Estimated by a model fitted to DFT

Formula; Method; Remark; Work of separation per unit area [J m-2]
P-3m1 Ag2F(10-10) on Fm-3m BaSe(100); surrogate r2SCAN+rVV10; this method failed a lab check: work of separation; 1.09
Fm-3m Pt(111) on Pm-3m VIr3(100); surrogate r2SCAN+rVV10; -; 5.73
SnF3(100)/LiAlGe(110) stack; surrogate r2SCAN+rVV10; -; 1.39
WN(10-12)/ZnFe2O4(100) stack; surrogate r2SCAN+rVV10; this method failed a lab check: work of separation; 3.54
LaMg2(111)/Cu3Al(100) stack; surrogate r2SCAN+rVV10; -; 2.4
LiPb(10-11)/RbCaF3(100) stack; surrogate r2SCAN+rVV10; this method failed a lab check: work of separation; 0.76
LaPd3(111)/hexagonal NbN(10-10) stack; surrogate r2SCAN+rVV10; -; 1.94
P63/mmc TaS2(0001) on Pbcn W2C(010); surrogate r2SCAN+rVV10; -; 2.3